Estimates from a network trained on simulations for real and hypothetical materials (not first-principles results).

ML-DFT (r2SCAN) run on BGa₈Ni₄ (I4₁/acd) finished: plasma frequency = 3.68 eV
ML-r2SCAN+rVV10 run on Pmc21 AlGaN2(100) [wurtzite (11-20)] on C2/c Y2MoO6(100) (remark: this method failed a lab check) finished: work of separation = 1.70 J/m²
ML-r2SCAN with HSE06 band edges run on B₃KO₆Sr (Cmc2₁), Sr_B (remark: further charges may be stable) finished: transition level above valence band (0/-1) = 2.19 eV
ML-r2SCAN+rVV10 run on 83.7TeO₂–16.3P₂O₅ glass (mol%) (remark: a learned potential made the glass) finished: Young's modulus = 48.4 GPa